ML-DFT (r2SCAN) gives Sr3CaSi2O8 (space group P-3m1) a r2SCAN band gap before spin-orbit correction of 5.36 eV.
ML-DFT (r2SCAN) gives Al2Cr15Ga8Ir12Au3 (space group P-3m1) a resistivity–mean free path product (ρλ) of 34.3 ×10⁻¹⁶ Ω m².
ML-r²SCAN+rVV10 gives amorphous tungsten (3.639 g/cc) (remark: a learned potential made the glass; the potential biases the coordination) an average coordination number Z of 7.9.
ML-r²SCAN+rVV10 predicts that GeNbTe6 (space group P-1) has a first (lowest) plasmon energy of 17.0 eV.
ML-DFT (r2SCAN) predicts that Pt5Sb2 (space group Ibam) has a plasmonic figure of merit −ε′/ε″ at 633 nm of 0.13.
ML-DFT (r2SCAN) predicts that Mn2CuSe2SCl12 (space group I-4) has a mh* (ab plane) of 14.5 m_0.
ML-DFT (r2SCAN) predicts that LaMg2Cu4Al (space group P3m1) has a plasmonic figure of merit −ε′/ε″ at 633 nm of 0.47.
ML-DFT (r2SCAN) gives AlLa6Rh5 (space group Cmmm) a maximum plasma energy ħω_p of 3.19 eV.
ML-r²SCAN+rVV10 with HSE06 band edges gives hexagonal cadmium selenide (11-20) grown on cubic cadmium telluride (100), coincidence cell 2 a band offset CBM(CdSe) − CBM(CdTe) of -0.45 eV.
ML-DFT (r2SCAN) predicts that Sr2LaCo6Cu3 (space group P4/m) has a smallest eigenvalue of the unscreened plasma frequency tensor of 2.08 eV.
ML-DFT (r2SCAN) gives VCuSi (space group P2_1/c) a spectral reflectance R(λ) at 550 nm of 50.8 %.
ML-r²SCAN+rVV10 gives KSrRh3PtBi4 (space group P-1) a D_calc of 9.7 g/cm3.